I4/mmm indium (110)/Fdd2 Ba3P4 (110) interface by ML-r²SCAN+rVV10 with HSE06 band edges (remark: this method failed a lab check) → electron Schottky barrier 0.32 eV
Cmcm TiSi2(021) on P42/ncm AuI(001), fit 2 by ML-r²SCAN+rVV10 with HSE06 band edges (remark: this method failed a lab check) → electron Schottky barrier 1.64 eV
Fm-3m yttrium phosphide (100)/P3221 silica (10-10) interface, coincidence cell 3 by ML-r²SCAN+rVV10 with HSE06 band edges (remark: this method failed a lab check) → electron Schottky barrier 3.61 eV
Im-3m iron (100)/R3m IGZO (11-20) interface by ML-r²SCAN+rVV10 with HSE06 band edges (remark: this method failed a lab check) → electron Schottky barrier 0.03 eV
P21/m HfTe3(001) on Fm-3m CaO(100) by ML-r²SCAN+rVV10 with HSE06 band edges (remark: this method failed a lab check) → electron Schottky barrier 4.48 eV
Fm-3m aluminum (110)/R-3m strontium hexafluorogermanate (11-20) interface, coincidence cell 3 by ML-r²SCAN+rVV10 with HSE06 band edges (remark: this method failed a lab check) → electron Schottky barrier 1.12 eV
I41/amd tin (100)/P-3m1 CaMg2As2 (0001) interface by ML-r²SCAN+rVV10 with HSE06 band edges (remark: this method failed a lab check) → electron Schottky barrier 1.26 eV
Pm-3m FeCo(110) on C2/m HgCdO2(11-1) by ML-r²SCAN+rVV10 with HSE06 band edges (remark: this method failed a lab check) → electron Schottky barrier 0.07 eV
Fm-3m palladium (100)/I-43d B4Ge3O12 (110) interface by ML-r²SCAN+rVV10 with HSE06 band edges (remark: this method failed a lab check) → electron Schottky barrier 2.69 eV
R-3m Pt2Te3 (0001)/Cmcm silver copper sulfide (100) interface by ML-r²SCAN+rVV10 with HSE06 band edges (remark: this method failed a lab check) → electron Schottky barrier 0.75 eV
Fm-3m platinum (110)/Pnma calcium orthogermanate (100) interface, coincidence cell 2 by ML-r²SCAN+rVV10 with HSE06 band edges (remark: this method failed a lab check) → electron Schottky barrier 2.20 eV
P63/mmc Ti2AlC (0001)/Fm-3m sodium sulfide (111) interface by ML-r²SCAN+rVV10 with HSE06 band edges (remark: this method failed a lab check) → electron Schottky barrier 0.06 eV